## pentacalcium trialuminate (Ca5Al6O14) [Cmc21], point defect O_{i}
ML-r2SCAN with HSE06 band edges results
remark: further charges may be stable
donor level (+1/0) above Ev: 0.92 eV

## Ga30OsSi9 [I4/m], (211) surface
an ML model of the study of adsorption in HSE06 (starting from r2SCAN's structures) results
E_ads(O) from HSE06: -0.51 eV